Approximate values from a learned model for real and hypothetical materials (not calculations).

Cs3TlSe2O6 (P-3m1, trigonal)
functional: ML-r2SCAN+rVV10
remark: without LO-TO splitting
top zone-centre optical mode: 822 cm⁻¹